Approximate values from a learned model for real and hypothetical materials (not first-principles results):

ML-r2SCAN run on In4S4Sn [Pa-3], Sn/In site exchange, charge: 0 finished: defect formation energy E_form of a closely spaced antisite pair = 1.0 eV
ML-r2SCAN run on ordered Mg0.25Zn0.75S [Pmn21], Mg/Zn site exchange, charge: 0 finished: defect formation energy E_form of a closely spaced antisite pair = 0.0 eV
ML-r2SCAN run on ordered W0.5Mo0.5 [Cmmm], Mo/W site exchange, charge: 0 finished: defect formation energy E_form of a closely spaced antisite pair = 0.0 eV
ML-r2SCAN run on Ac2MoO6Sr [P21/c], Ac/Mo site exchange, charge: 0 finished: defect formation energy E_form of a closely spaced antisite pair = 2.5 eV
ML-r2SCAN+rVV10 run on ordered Sb2Te0.75S2.25 [P-1], S/Te site exchange, charge: 0 finished: defect formation energy E_form of a closely spaced antisite pair = -0.1 eV
ML-r2SCAN run on C3P3Ti2V4 [C2/c], V/P site exchange, charge: 0 finished: defect formation energy E_form of a closely spaced antisite pair = 4.2 eV
ML-r2SCAN run on InTi4S8 [C2/m], In and Ti on each other's sites, charge: 0 finished: defect formation energy E_form of a closely spaced antisite pair = 1.4 eV
ML-r2SCAN run on Ir3SiU2 [P63/mmc], Ir/Si site exchange, charge: 0 finished: defect formation energy E_form of a closely spaced antisite pair = 1.8 eV
ML-r2SCAN run on Cu2BeSiS4 [I-42m], Be and Cu on each other's sites, charge: 0 finished: defect formation energy E_form of a closely spaced antisite pair = 0.1 eV
ML-r2SCAN+U run on SrHf2TeO7 [P-1], Sr and Hf on each other's sites, charge: 0 finished: defect formation energy E_form of a closely spaced antisite pair = 2.1 eV
ML-r2SCAN run on Ge3TaTi4 [P-31m], Ta/Ti site exchange, charge: 0 finished: defect formation energy E_form of a closely spaced antisite pair = 0.2 eV
ML-r2SCAN run on Mn2S4Tl [P2/m], Tl/S site exchange, charge: 0 finished: defect formation energy E_form of a closely spaced antisite pair = 2.5 eV
ML-r2SCAN run on CoCr2Pt [Pmma], Pt/Cr site exchange, charge: 0 finished: defect formation energy E_form of a closely spaced antisite pair = 0.7 eV
ML-r2SCAN+rVV10 run on S3Sb2 [R-3m], Sb/S site exchange, charge: 0 finished: defect formation energy E_form of a closely spaced antisite pair = 1.8 eV
ML-r2SCAN run on ScAl2O3 [I4mm], O and Al on each other's sites, charge: 0 finished: defect formation energy E_form of a closely spaced antisite pair = 5.0 eV
ML-r2SCAN run on Y3MgAl [Cmcm], Mg and Y on each other's sites, charge: 0 finished: defect formation energy E_form of a closely spaced antisite pair = 0.8 eV